compound, space group, functional, C12 [GPa]
CaRhRu, Imma, ML-r2SCAN meta-GGA, 101
Zn2SrF6, #12, ML-r2SCAN meta-GGA, 45
Rh2Pd9In10Zn3Mn6, #123, ML-r2SCAN meta-GGA, 93
AgAlBa3Te3S11, #2, ML-r2SCAN+rVV10 and r2SCAN, 18
AlZr4N3, P63/mmc, ML-r2SCAN meta-GGA, 99
MgPbAsS3, #31, ML-r2SCAN meta-GGA, 26
Ti2SrO5, #2, ML-r2SCAN meta-GGA, 82
Zr4C3H2, C2, ML-r2SCAN meta-GGA, 94
ZnPt5O8, #216, ML-r2SCAN meta-GGA, 169
BeCd2HgTe4, #31, ML-r2SCAN+rVV10, 35
RhZr3Hf2, #65, ML-r2SCAN meta-GGA, 77
SnWMg6, #123, ML-r2SCAN meta-GGA, 42
GaZr4C2P, #187, ML-r2SCAN meta-GGA, 82
Co2CaGeC, #39, ML-r2SCAN meta-GGA, 78
Al2Ru2Y, #139, ML-r2SCAN meta-GGA, 123
TcFe2Ca4Sr2Ge27, #107, ML-r2SCAN meta-GGA, 43